{"compound": "Sc₆In₂TeSe₃", "space_group": "C2/m", "method": "ML-r2SCAN+rVV10", "wavelength at the reflectance minimum [nm]": 480}